# Predictions of a model fitted to DFT for possibly hypothetical materials

At the ML-r2SCAN with HSE06 band edges level, a La<sub>4</sub>Sb<sub>3</sub>/ZnO (0001) Schottky junction (remark: this method failed a lab check) shows an electron barrier of -0.63 eV.